Learned estimates of DFT results for materials that may not exist (not simulated directly)

Calculations on In8Cu48Sb7As in Pmm2 with ML-r2SCAN meta-GGA yield a plasmonic quality factor −ε1/ε2 at 633 nm of 0.53.
With ML-r2SCAN meta-GGA, we obtain for TaZn6Ni10 in Pnma a plasmonic quality factor −ε1/ε2 at 633 nm of 0.34.
With ML-r2SCAN meta-GGA, we obtain for orthorhombic Ta6NbMo5 in Cmmm, No. 65 a plasmonic quality factor −ε1/ε2 at 633 nm of 0.14.
Calculations on orthorhombic La2NiIr2Pt in Imma, No. 74 with ML-r2SCAN meta-GGA yield a plasmonic quality factor −ε1/ε2 at 633 nm of 0.17.
With ML-r2SCAN meta-GGA, we obtain for hexagonal CaNi3Ge4Pd3 in P-6m2, No. 187 a plasmonic quality factor −ε1/ε2 at 633 nm of 0.11.
Calculations on cubic Ca12Ir6In in Im-3, No. 204 with ML-r2SCAN meta-GGA yield a plasmonic quality factor −ε1/ε2 at 633 nm of 0.10.
Calculations on trigonal Y3RuCu2 in P-3m1, No. 164 with ML-r2SCAN meta-GGA yield a plasmonic quality factor −ε1/ε2 at 633 nm of 0.19.
With ML-r2SCAN meta-GGA, we obtain for hexagonal Na3Al in P-6m2, No. 187 a plasmonic quality factor −ε1/ε2 at 633 nm of 2.56.
Calculations on tetragonal Ni3Ir2B2 in I4/mmm, No. 139 with ML-r2SCAN meta-GGA yield a plasmonic quality factor −ε1/ε2 at 633 nm of 0.43.
Calculations on tetragonal In5AlAs in P4/mmm, No. 123 with ML-r2SCAN meta-GGA yield a plasmonic quality factor −ε1/ε2 at 633 nm of 1.27.
Calculations on monoclinic La2Pd2Au3 in C2/m, No. 12 with ML-r2SCAN meta-GGA yield a plasmonic quality factor −ε1/ε2 at 633 nm of 0.08.
With ML-r2SCAN meta-GGA, we obtain for triclinic Ga7Zn3 in P-1, No. 2 a plasmonic quality factor −ε1/ε2 at 633 nm of 1.10.